Machine-learning estimates, not calculations

surrogate hybrid DFT (HSE06) predicts that the silver–fluorine complex (Ag_C–F_C) in 4H-CSi (P63mc) has a binding energy (positive if they attract) (Ag_C(-2) + F_C(+1) → Ag_C–F_C(-1)) of 2.76 eV.
ML-predicted hybrid DFT (HSE06) predicts that diffusion of the Re_Hf-V_Hf complex in hafnium oxide HfO2 (Pca21) (polar orthorhombic, charge state -3) has a migration barrier of 3.2 eV.